Estimates, from a fitted model

Columns: ML-estimated fundamental band gap [eV]; ML-estimated thermal conductivity λ [W/(m K)]; ML-estimated bulk modulus [GPa]
GdTaS3.8Se0.2 1.31 1.33 70
I41/amd Lu0.42Ho0.58VO4 3.67 6.8 138
In0.93Ni0.07TaO4 4.59 5.01 203
K2SnAs1.95P0.05S6 1.91 0.96 21.3
Tl2Li4Se3 1.78 0.93 25.5
P2O 2.47 13.3 16.1
FeP0.3As0.7S 0.19 10.1 131
VZn2SbO6 2.86 2.15 96
ZnCuSeF0.85Br0.15 2.37 1.24 60
Rb4(GeSe5)3 1.97 0.74 15.3
Cd2Re2O6.3Sn0.7 1.07 2.62 164
CsPb0.52Sn0.48I3 (#62) 1.36 0.250 14.1
K2Hg2Te3 1.59 0.417 18.8
NaAl0.6Ga0.4I4 3.56 0.488 10.6
Cs2ZnSn0.44Ge0.56S4 3.05 0.74 20.8
CsCuI3 1.45 0.415 13.1